# Approximate values from a learned model for materials that may not exist

At the ML-r2SCAN level, InNbCaTeSe$_6$ (C2, no. 5) shows a modulus of rigidity of 12 GPa.
At the ML-HSEsol level, Sn2CdSiTe4 (I-42m) shows an electronic contribution to the dielectric constant of 16.
At the ML-r2SCAN+rVV10 level, Ge(111) (Fd$\bar{3}$m) with a Cu(111) (Fm$\bar{3}$m) overlayer (remark: this method failed a lab check) shows a work of separation of 2.4 J/m2.
According to ML-r2SCAN, a UBa$_4$N$_4$(20$\bar{1}$) slab (C2/m, no. 12) has a work function φ of 2.6 eV.
According to ML-r2SCAN, GeOSe (I2$_1$2$_1$2$_1$, no. 24) has a m$_h$* of 1.2 m₀.
At the ML-r2SCAN level, a Zn$_6$Sc$_3$ZrBa$_4$Ge$_{10}$(11$\bar{1}$) slab (Cm, no. 8) shows a surface energy of 0.8 J/m2.
At the ML-r2SCAN level, a Zr$_3$ScO$_3$Br$_2$(100) slab (P2/c, no. 13) shows a work function φ of 3.6 eV.
At the ML-r2SCAN level, a CuMn$_3$O(101) slab (P4/mbm, no. 127) shows a work function φ of 4.0 eV.
At the ML-HSE06+SOC level, the InAlP (In fraction 0.6875)/Al$_{0.875}$Ga$_{0.125}$As$_{0.625}$Sb$_{0.375}$ heterojunction, strained to Si (001) (remark: this method failed a lab check) shows a valence band offset (In$_{0.6875}$Al$_{0.3125}$P relative to Al$_{0.875}$Ga$_{0.125}$As$_{0.625}$Sb$_{0.375}$) of -0.8 eV.
At the ML-HSE06 level, barium incorporated on the cesium sublattice (Ba$_{Cs}$) in V$_2$UScCsO$_{11}$ (P2$_1$/c, no. 14) (remark: further charges may be stable) shows a trap level E$_t$ − E$_v$ (+/0) of 2.4 eV.
According to ML-r2SCAN, MgRbCsSiTe$_4$ (I222, no. 23) has a r2SCAN high-frequency relative permittivity of 4.9.
According to ML-r2SCAN, Mn$_3$La$_2$BaN$_6$ (C2, no. 5) has an estimated band gap E$_g$ of 0.0 eV.
At the ML-r2SCAN+rVV10 level, CsICl$_2$(12$\bar{3}$2) (R$\bar{3}$m) with an IrO$_2$(100) (P4$_2$/mnm) overlayer (remark: this method failed a lab check) shows a work of separation of 1.1 J/m2.
According to ML-HSE06, Cs2NaNiBr6 (P-3m1) has an estimated band gap E$_g$ of 0.0 eV.
According to ML-r2SCAN, Ni$_3$Fe$_2$BeSe$_{10}$ (I$\bar{4}$2d, no. 122) has an electronic contribution to the dielectric constant of 19.
According to ML-r2SCAN, In$_5$V$_2$Hf$_4$ (P2/m, no. 10) has an estimated band gap E$_g$ of 0.0 eV.
According to ML-r2SCAN+rVV10, amorphous SiO$_2$–CaO–Al$_2$O$_3$ (64.2 mol% SiO$_2$, 28.9 mol% CaO, 7 mol% Al$_2$O$_3$) (remark: a learned potential made the glass) has a tensile modulus of 72 GPa.
According to ML-r2SCAN+rVV10 with HSE06 band edges, the Si$_3$N$_4$(10$\bar{1}$0) (P31c)/NaRhO$_2$(0001) (R$\bar{3}$m) heterojunction has a valence band offset (Si$_3$N$_4$ relative to NaRhO$_2$) of -0.5 eV.
At the ML-r2SCAN+U and HSE06 level, CoLiF$_4$ (P2$_1$/c, no. 14) shows an electronic contribution to the dielectric constant of 2.5.
According to ML-r2SCAN+rVV10 with HSE06 band edges, Al(111) on SrMoO4(001) (scheelite structure) has a Schottky barrier height for electrons of 0.6 eV.
At the ML-r2SCAN level, amorphous B63C37 at 2.778 g/cm³ (remark: a learned potential made the glass) shows a static dielectric constant of 16.
According to ML-r2SCAN+rVV10 with HSE06 band edges, the interface between Pb(111) and GeO$_2$(110) (rutile structure) has a Schottky barrier height for electrons of 0.3 eV.
At the ML-r2SCAN with HSE06 band edges level, arsenic incorporated on the germanium sublattice (AsGe) in GeO$_2$ (germanium dioxide) (P4$_2$/mnm, no. 136) (in the growth that favours it most) (remark: further charges may be stable) shows a midgap formation energy of 0.0 eV.
According to an ML model of a learned potential, amorphous As$_{31}$Sb$_8$Te$_{50}$Se$_{11}$ (at.%) has a density of 5.4 g cm⁻³.
According to ML-r2SCAN+rVV10, a LaCaS$_2$(100) slab (P4/mmm, no. 123) has a work function φ of 2.1 eV.
According to ML-r2SCAN+rVV10 with HSE06 band edges, the ZrSe$_2$(0001) (P$\bar{3}$m1)/ZnO(10$\bar{1}$0) (P6$_3$mc) heterojunction has a valence band offset (ZrSe$_2$ relative to ZnO) of 0.7 eV.
According to ML-r2SCAN+rVV10 with HSE06 band edges, the AlNbO$_4$(001) (C2/m)/MgTi$_2$O$_5$(023) (Cmcm) heterojunction has a valence band offset (AlNbO$_4$ relative to MgTi$_2$O$_5$) of 0.0 eV.
At the ML-r2SCAN+rVV10 level, a Ta$_6$VCl$_{18}$(01$\bar{1}$2) slab (R$\bar{3}$, no. 148) (from the bulk band edges) shows an ionization potential of 5.0 eV.
According to ML-r2SCAN, Y2Pb5Ga4 (Fmmm) has an estimated band gap E$_g$ of 0.0 eV.
According to ML-r2SCAN+rVV10, Rb and Te on each other's sites in Rb4Sr16Te9Se9 (C2/c) (charge: 0) has a formation energy of a pair of neighbouring anti-site defects of 4.4 eV.
According to ML-r2SCAN, TlBa2NbO6 (P21/c) has an electron effective mass m* of 0.6 m₀.
According to ML-r2SCAN, Ti$_{12}$LaSi$_2$ (Pnma, no. 62) has an estimated band gap E$_g$ of 0.0 eV.